These calculated values have been blurred a little, so none is exact.

With the approximate hybrid DFT (HSE06) functional, the energy barrier for migration within the (0 0 1) plane for Al_i diffusion in 4H-silicon carbide (triply positive) works out to 2.13 eV.
Property: minimum energy found with respect to the nearest pair for charge +1 and defect–defect distance 4.7 Å; system: Li incorporated on the Mg sublattice adjacent to an O-site vacancy in B1 magnesia; approximate DFT (r2SCAN) value: about 0.80 eV.
Density functional theory with approximate hybrid DFT (HSE06) puts the complex binding energy for neutral pair from neutral constituents (energy cost of separating the pair) for Al incorporated on the Si sublattice adjacent to Hf incorporated on the Si sublattice in alpha-quartz silicon dioxide at about -0.08 eV.
We consider Ru (11-24) GB structure 2 with C_i at site 3, for which the approximate DFT (r2SCAN) segregation energy per point defect is about -1.04 eV.
In this work, the energy of segregation from the germanium interior to the interface for S in place of Ge or Si at the interface of Ge on Si(110) (0.8×10¹⁴ per cm²) at the approximate DFT (r2SCAN) level is 0.06 eV.
Property: change in the band discontinuities ΔE_v and ΔE_c (Al0.5Ga0.5As minus GaAs); system: substitutional Bi on the As site at the Al0.5Ga0.5As/GaAs(001) interface (1.56×10¹⁴ per cm²); approximate DFT (r2SCAN) value: about -0.01 eV.
Here the change in electron Schottky barrier height for Al for Si in plane 2 (site 1, with 4 Si as neighbours) at a contact of amorphous Ti0.33Si0.67 on Si, sample 3 is given by approximate r2SCAN (VASP, relaxed) as about 0.3 eV.
Within approximate DFT (r2SCAN), the highest transition-state energy among solute hops for Sn migration by the vacancy mechanism in Al2O3 (R-3c, corundum, on Al's site, paired with a vacancy of Al, charge -2) (remark: 1 of the search's elastic bands or relaxations gave no result, which could hide a lower path) comes to about 2.4 eV.
The approximate DFT (r2SCAN) result for the impurity segregation energy (interface minus bulk In0.5Al0.5As) of B in place of Al or In at the interface of In0.5Al0.5As on InP(001) (1.43×10¹⁴ per cm²) is -0.15 eV.
